ML estimates for materials that may not exist:

Crystal; Symmetry; System; Theory; Remark; Result
BaLaSbO5; P2_1; antimony antisite on the oxygen site (SbO); ML-hybrid DFT (HSE06); further charges may be stable; (0/-1) level relative to the valence band maximum 3.00 eV
glassy In21Te63S16 (at.%); -; -; ML-r²SCAN+rVV10; a learned potential made the glass; Young's modulus of elasticity 23.6 GPa
LaGdO2; I4_1/amd; -; ML-DFT (r2SCAN); -; ρ(300 K) 32.4 μΩ cm
V3Rh on InAlAs2(001); -; -; ML-r²SCAN with HSE06 band edges; this method failed a lab check; Φ_Bn 0.64 eV
Ag4Rh5S3Br15; Fm-3m; -; ML-r²SCAN+rVV10; -; rigidity modulus 12.7 GPa
Tl(0001) on Ti-ended CaTiO3(010) (orthorhombic perovskite structure); -; -; ML-r²SCAN+rVV10 with HSE06 band edges; -; Φ_Bn 0.30 eV
glassy Si0.86Ti0.14O0.8N0.8; -; -; ML-r²SCAN with HSE06's shift; "a learned potential made the glass; this method failed a lab check"; predicted band gap energy by the Tauc method 3.51 eV
Fe20TiO32; R32; -; ML-DFT (r2SCAN); -; rigidity modulus 71 GPa
K3Yb(SO4)3; Cc; -; ML-DFT (r2SCAN); -; predicted E_gap 0.81 eV
CsSrAs; P4/nmm; -; ML-r²SCAN+rVV10 and HSE06; -; ε(0) 12.4
amorphous Sb16S50Te34; -; -; ML-hybrid DFT (HSE06); a learned potential made the glass; predicted gap without tail states 1.43 eV
Mo3Ga on Si(110), with Zn segregation; -; -; ML-r²SCAN with HSE06 band edges; this method failed a lab check; Φ_Bn 0.48 eV